Estimated by a model fitted to DFT

- Co₂AlSi₂(0001) (P3̄m1) covered by LuPd(110) (Pm3̄m): ML-r2SCAN+rVV10 work per unit area to separate the interface into two free surfaces 3.2 J m-2
- SrMg₂Sb₂(0001) (P3̄m1) covered by TaB₂(101̄1) (P6/mmm): ML-r2SCAN+rVV10 (remark: this method failed a lab check: work of separation) work per unit area to separate the interface into two free surfaces 1.3 J m-2
- Pb(001) deposited on C(001) (diamond structure): ML-r2SCAN+rVV10 (remark: this method failed its lab check) reversible work per unit area to separate the interface into two free surfaces 1.2 J m-2
- AuBr(001) (P4₂/ncm) covered by SrS₂(001) (I4/mcm): ML-r2SCAN+rVV10 work per unit area to separate the interface into two free surfaces 0.3 J m-2
- Fe(110) deposited on TiO2-ended BaTiO₃(001) (cubic perovskite type): ML-r2SCAN+rVV10 (remark: this method failed a lab check: a work of adhesion's change between two substrates) reversible work per unit area to separate the interface into two free surfaces 2.1 J m-2
- MnO₂(100) (P4₂/mnm) covered by ZrIr₃(100) (Pm3̄m): ML-r2SCAN+rVV10 (remark: this method failed a lab check: work of separation) work per unit area to separate the interface into two free surfaces 3.2 J m-2
- HfO₂(001) (P4₂/nmc) covered by Ta₃N₅(001) (Cmcm): ML-r2SCAN+rVV10 work per unit area to separate the interface into two free surfaces 1.6 J m-2
- Cr₂AlC(0001) (P6₃/mmc) covered by ZrRu(100) (Pm3̄m): ML-r2SCAN+rVV10 work per unit area to separate the interface into two free surfaces 4.9 J m-2
- NbO(100) (Pm3̄m) covered by CuAu(001) (P4/mmm): ML-r2SCAN+rVV10 work per unit area to separate the interface into two free surfaces 3.8 J m-2
- W(110) (Im3̄m) covered by Cu₃Ge(001) (Pmmn): ML-r2SCAN+rVV10 work per unit area to separate the interface into two free surfaces 3.6 J m-2
- SrGa₄(101) (I4/mmm) covered by Al(111) (Fm3̄m): ML-r2SCAN+rVV10 work per unit area to separate the interface into two free surfaces 1.5 J m-2
- Nb₃Te(111) (Pm3̄n) covered by K(111) (Im3̄m): ML-r2SCAN+rVV10 work per unit area to separate the interface into two free surfaces 0.8 J m-2
- F-43m CdTe(111)A on Pnma PbBr2(001): ML-r2SCAN+rVV10 work per unit area to separate the interface into two free surfaces 0.3 J m-2
- I4/mmm Pa(110) on Immm RbO(011): ML-r2SCAN+rVV10 (remark: this method failed a lab check: work of separation) work per unit area to separate the interface into two free surfaces 1.2 J m-2
- BaMoO₄(001) (I4₁/a) covered by NdTe(100) (Fm3̄m): ML-r2SCAN+rVV10 (remark: this method failed a lab check: work of separation) work per unit area to separate the interface into two free surfaces 0.7 J m-2
- Ti₂GaC(101̄0) (P6₃/mmc) covered by In(110) (I4/mmm): ML-r2SCAN+rVV10 work per unit area to separate the interface into two free surfaces 1.7 J m-2
- Fm-3m LaTe(100) on Pm-3m TaIr3(100): ML-r2SCAN+rVV10 work per unit area to separate the interface into two free surfaces 2.8 J m-2
- P6/mmm VB2(10-12) on R-3m CuCrO2(1-102): ML-r2SCAN+rVV10 (remark: this method failed a lab check: work of separation) work per unit area to separate the interface into two free surfaces 3 J m-2
- CuGaSe₂(110) (I4̄2d) covered by MnPd(001) (P4/mmm): ML-r2SCAN+rVV10 (remark: this method failed a lab check: work of separation) work per unit area to separate the interface into two free surfaces 1.8 J m-2
- Pt3Sn(111) on SrMoO4(112) (scheelite structure): ML-r2SCAN+rVV10 (remark: this method failed a lab check: a work of adhesion's change between two substrates) reversible work per unit area to separate the interface into two free surfaces 0.7 J m-2
- AgMg(110) on AlF3(10−10) (rhombohedral trifluoride structure): ML-r2SCAN+rVV10 (remark: this method failed a lab check: a work of adhesion's change between two substrates) reversible work per unit area to separate the interface into two free surfaces 1 J m-2
- CoSi₂(110) (Fm3̄m) covered by Pa(110) (I4/mmm): ML-r2SCAN+rVV10 work per unit area to separate the interface into two free surfaces 4 J m-2
- AlInP₂(100) (P4̄m2) [zincblende (110)] covered by BeTe(110) (F4̄3m): ML-r2SCAN+rVV10 work per unit area to separate the interface into two free surfaces 1.7 J m-2
- BaAg₂(121) (Imma) covered by DyH₂(111) (Fm3̄m): ML-r2SCAN+rVV10 work per unit area to separate the interface into two free surfaces 1.2 J m-2
- Re(0001) (P6₃/mmc) covered by Pt₂B(101̄0) (P6₃/mmc): ML-r2SCAN+rVV10 work per unit area to separate the interface into two free surfaces 4.5 J m-2
- Ti₂AlC(0001) (P6₃/mmc) covered by Ti₂O₃(011̄2) (R3̄c): ML-r2SCAN+rVV10 work per unit area to separate the interface into two free surfaces 3 J m-2
- HfO₂(100) (P4₂/nmc) covered by CuSe₂(010) (Pnnm): ML-r2SCAN+rVV10 (remark: this method failed a lab check: work of separation) work per unit area to separate the interface into two free surfaces 0.7 J m-2
- Ca₃WO₆(010) (P2₁/c) covered by Ti₂GaN(0001) (P6₃/mmc): ML-r2SCAN+rVV10 (remark: this method failed a lab check: work of separation) work per unit area to separate the interface into two free surfaces 2.8 J m-2
- I-43d Cu15Si4(110) on Im-3m Li(110): ML-r2SCAN+rVV10 work per unit area to separate the interface into two free surfaces 2.1 J m-2
- Cmcm TiSi2(010) on Fm-3m La(100): ML-r2SCAN+rVV10 work per unit area to separate the interface into two free surfaces 2.8 J m-2
- BN(110) (F4̄3m) covered by Ta₂AlC(0001) (P6₃/mmc): ML-r2SCAN+rVV10 (remark: this method failed a lab check: work of separation) work per unit area to separate the interface into two free surfaces 3.4 J m-2
- Fm-3m Ni(110) on I-42d CdGeAs2(110): ML-r2SCAN+rVV10 (remark: this method failed a lab check: work of separation) work per unit area to separate the interface into two free surfaces 2.7 J m-2